According to ML-r2SCAN+rVV10, the interface between Ag(001) and Al-terminated AlB₂(101̄4) (remark: this method failed a lab check) has a work of separation of 1.98 J/m².
According to ML-r2SCAN+rVV10, the interface between Mo(110) and PtSi(111) (remark: this method failed a lab check) has a work of separation of 4.00 J/m².
At the ML-r2SCAN+rVV10 level, the interface between Cu₃Au(111) and Ga-terminated Ti₂GaC(0001) (remark: this method failed a lab check) shows a work of separation of 2.87 J/m².
At the ML-r2SCAN+rVV10 level, the interface between Mg(0001) and corundum-type In₂O₃(011̄2) (remark: this method failed a lab check) shows a work of separation of 2.28 J/m².